Surrogate-model predictions

Task: estimate the ML-r2SCAN+rVV10 result for P6/mmm AlB2(10-12) on P42/ncm AuI(001) (remark: this method failed a lab check: work of separation).
Answer: interfacial work of separation 0.4 J m-2

Q: What does ML-r2SCAN+rVV10 give for NbP(101) [I4$_1$md] covered by TiGe$_2$(010) [Fddd]?
A: The interfacial work of separation is 2.6 J m-2.

Task: estimate the ML-r2SCAN+rVV10 result for Ta(110) on In2O3(01−12) (corundum structure) (remark: this method failed a lab check: a work of adhesion's change between two substrates).
Answer: interfacial work of separation 3.7 J m-2

Task: estimate the ML-r2SCAN+rVV10 result for P63/mmc AuSn(10-11) on I4/m Nb4N5(001).
Answer: interfacial work of separation 1.3 J m-2

Q: What does ML-r2SCAN+rVV10 give for Im-3m Na(110) on Fm-3m NaI(110) (remark: this method failed a lab check: work of separation)?
A: The interfacial work of separation is 0.2 J m-2.

Q: What does ML-r2SCAN+rVV10 give for CuAl(11$\bar{2}$) [C2/m] covered by VTc(110) [Pm$\bar{3}$m]?
A: The interfacial work of separation is 4 J m-2.

Q: What does ML-r2SCAN+rVV10 give for PtS$_2$(0001) [P$\bar{3}$m1] covered by SrNb$_4$O$_6$(001) [P4/mmm] (remark: this method failed a lab check: work of separation)?
A: The interfacial work of separation is 1.4 J m-2.

Q: What does ML-r2SCAN+rVV10 give for C2/m Ni3Sn4(20-1) on P6422 TaSi2(10-11)?
A: The interfacial work of separation is 2.6 J m-2.